ML-RPBE gives a (0001) slab of rhombohedral CoB (R-3m) a DFT (RPBE) adsorption energy for H* of -0.23 eV.

ML-RPBE predicts that the (100) surface of V3OTa3 (I-43m) has a DFT (RPBE) adsorption energy for O* of -2.62 eV.

an ML model of the study of adsorption in HSE06 (starting from r²SCAN's structures) predicts that a (001) slab of monoclinic La2Mn3Fe13AsP10 (Pc) has a DFT-HSE06 adsorption energy of atomic hydrogen of -0.69 eV.

an ML model of the study of adsorption in HSE06+D4 (starting from r²SCAN's structures) gives the (10-1) surface of HfSiO4 (P21) a HSE06-D4 Ead of F of 1.48 eV.